ML-r2SCAN+rVV10 predicts that monoclinic Br5 Cd1 Rb1 Sr1 (space group C2/c) has a DOS effective mass m_d* of the conduction band of 0.42 m0.
ML-DFT-r2SCAN gives trigonal Ca3 Ga2 O8 Zr1 (space group P3m1) a DOS effective mass m_d* of the conduction band of 0.47 m0.
ML-r2SCAN+rVV10 predicts that tetragonal In1 K9 P4 S16 (space group I-4) has a DOS effective mass m_d* of the conduction band of 2.51 m0.
ML-r2SCAN+rVV10 predicts that orthorhombic Cl6 In1 Rb1 Tl2 (space group Imm2) has a DOS effective mass m_d* of the conduction band of 1.78 m0.
ML-DFT-r2SCAN predicts that Ba6SnO2F33 (space group P-1) has a DOS effective mass m_d* of the conduction band of 16.9 m0.
ML-r2SCAN+U gives monoclinic Ba3 Mn1 O9 Sb2 (space group C2/c) a DOS effective mass m_d* of the conduction band of 0.38 m0.
ML-r2SCAN+U predicts that monoclinic Nb1 O4 Zr1 (space group C2/m) has a DOS effective mass m_d* of the conduction band of 2.8 m0.
ML-DFT-HSE06 gives monoclinic Sn2 Te5 (space group C2/c) a DOS effective mass m_d* of the conduction band of 0.66 m0.
ML-r2SCAN+U+rVV10 predicts that triclinic H10 Mn1 O12 Si8 (space group P-1) has a DOS effective mass m_d* of the conduction band of 1.17 m0.
ML-DFT-r2SCAN predicts that LiTlAg2Te2O6 (space group Cmcm) has a DOS effective mass m_d* of the conduction band of 1.25 m0.
ML-r2SCAN+rVV10 gives rhombohedral Al2 P2 S6 (space group R3) a DOS effective mass m_d* of the conduction band of 1.32 m0.
ML-DFT-r2SCAN predicts that monoclinic Ba1 O8 P2 Si1 (space group C2/m) has a DOS effective mass m_d* of the conduction band of 0.55 m0.